melt-quenched amorphous GeScOx (Ge:Sc = 96:4) by ML-r2SCAN (remark: a learned potential made the glass) → predicted gap with tail states 3.77 eV
melt-quenched amorphous Si0.66La0.2Ti0.14Ox by ML-r2SCAN (remark: a learned potential made the glass) → predicted gap with tail states 3.49 eV
amorphous As69Pt31 oxynitride with 33% N by ML-HSE06 (remark: a learned potential made the glass) → predicted gap with tail states 2.88 eV
amorphous Si52Mg25Al16Ta7 oxide by ML-r2SCAN (remark: a learned potential made the glass) → predicted gap with tail states 4.23 eV
melt-quenched amorphous Ge–As–Se (12 at.% Ge, 48 at.% As and 40 at.% Se) by ML-HSE06 (remark: a learned potential made the glass) → predicted E_gap (excl. tail states) 1.96 eV
melt-quenched amorphous Si-Y-Ti-O-N (cation ratio Si:Y:Ti = 46:43:11, N/(N+O) = 0.22) by ML-HSE06 (remark: a learned potential made the glass) → predicted gap with tail states 3.67 eV
amorphous Si23Ga13Sb6Se58 by ML-HSE06 (remark: a learned potential made the glass) → predicted E_gap (excl. tail states) 2.42 eV
amorphous Ga27Sb17Se50Te6 by ML-HSE06 (remark: a learned potential made the glass) → predicted E_gap (excl. tail states) 2.14 eV
melt-quenched amorphous Ge–Sb–Se (25 at.% Ge, 21 at.% Sb and 54 at.% Se) by ML-r2SCAN+D3 (remark: a learned potential made the glass) → predicted E_gap (excl. tail states) 1.42 eV
melt-quenched amorphous Si-Ti-O-N (cation ratio Si:Ti = 66:34, N/(N+O) = 0.32) by ML-r2SCAN (remark: a learned potential made the glass) → predicted gap with tail states 1.98 eV
melt-quenched amorphous Al0.6Sr0.29Si0.11Ox by ML-HSE06 (remark: a learned potential made the glass) → predicted gap with tail states 5.06 eV
melt-quenched amorphous Al–As–Te–Se (6 at.% Al, 6 at.% As, 35 at.% Te and 53 at.% Se) by ML-HSE06 (remark: a learned potential made the glass) → predicted E_gap (excl. tail states) 1.53 eV